Output of a DFT surrogate (not simulated directly):

When the titanium–vanadium anti-site defect pair in Sr6Ti5V (space group C2/m) (charge: 0) is calculated with ML-r2SCAN meta-GGA, the formation energy of a pair of neighbouring anti-site defects is 0.1 eV.
When a N_Te center in BiSiTe3 (space group R-3) is calculated with ML-r2SCAN+rVV10 with HSE06 band edges (remark: further charges may be stable), the E(0/−) - E_VBM is 0.0 eV.
We ran ML-r2SCAN meta-GGA on crystalline Ta3HfIr4 on top of Al2O3, with 2 O/nm² at the interface (remark: a learned potential made the glass; this method failed a lab check) and found that its effective work function is 4.4 eV.
When glassy Zr0.83P0.1Mg0.07O1.98 is calculated with ML-r2SCAN with HSE06's shift (remark: a learned potential made the glass; this method failed a lab check), the predicted optical band gap (Tauc) is 5.2 eV.
When TaSe2/single-layer phosphorene is calculated with ML-r2SCAN+rVV10, the unrelaxed work of separation W_sep is 0.3 J m⁻².
We ran ML-r2SCAN+rVV10 with HSE06 band edges on ZrC (100)/single-layer MoSSe (S side down) (remark: this method failed a lab check) and found that its n-type Schottky barrier height is 0.1 eV.
We ran ML-r2SCAN+rVV10 on the (11-20) surface of MgHgO2 (space group R-3m) and found that its ionization energy is 5.9 eV.
We ran ML-r2SCAN with HSE06's shift on glassy P0.62Al0.3Sn0.04Si0.04O2.16 (remark: a learned potential made the glass; this method failed a lab check) and found that its predicted optical band gap (Tauc) is 6.1 eV.
When the dilute limit of Ca doping in bcc wolfram is calculated with ML-r2SCAN meta-GGA, the heat of solution ΔH_sol from the pure element is 3.9 eV.
We ran ML-r2SCAN meta-GGA on Ag12V (space group Im-3) and found that its plasma frequency is 3.8 eV.
When O2Pd2Sr(010) surface (space group Cmmm) is calculated with ML-r2SCAN meta-GGA, the γ_surf is 0.9 J m⁻².
We ran ML-r2SCAN with HSE06 band edges on P on C's site in Al5C3N (space group P63mc) (in the growth that favours it most) (remark: further charges may be stable) and found that its ΔHf (EF = E_VBM + Eg/2) is 1.2 eV.
When amorphous Ge12Si3Te70Se15 is calculated with ML-r2SCAN+rVV10 (remark: a learned potential made the glass), the density ρ is 5.2 g cm⁻³.
We ran ML-r2SCAN+rVV10 on glassy Nb0.75In0.25O2.25 (remark: a learned potential made the glass) and found that its formation energy E_f is -2.7 eV atom⁻¹.
When Ba3CaLa4O16Sc4 (space group Pmma) is calculated with ML-r2SCAN+U, the hole effective mass is 3.0 m0.
When the Ba0.5Pb0.5Zr0.5Hf0.5O3/Sr0.5Pb0.5Hf0.75Sn0.25O3 heterojunction, strained to PbZrO3 (001) is calculated with an ML model of a dielectric-dependent hybrid + spin-orbit coupling (remark: this method failed a lab check), the CBM of the second layer relative to the first layer is 0.2 eV.